Estimates, from a fitted model

For each compound: ML-estimated thermal conductivity [W/(cm K)]; ML-estimated melting point [K]
Tl9LaTe6 0.0045, 977
La0.5Sm0.5P3O9 0.022, 1197
rhombohedral Sr3GaFeO6 (R-3c) 0.027, 1759
LuPSe4 0.021, 1186
Hf3Ni3P4 0.062, 1985
Pm Sr5Ca3Ge4 0.011, 1468
CeOS2Sb 0.009, 1413
Y2OF4 0.032, 1776